Formula & Space group & Functional & Result \\
\hline
La$_{2}$RuHf(101) & Pnma & ML-RPBE & adsorption energy of atomic nitrogen at the GGA-RPBE level -2.18 eV \\
SrSc2ReSn4Os (102) & Amm2 & an ML model of the study of adsorption in HSE06+D4 (starting from r2SCAN's structures) & E$_{ads}$(H) from HSE06+D4 -1.05 eV \\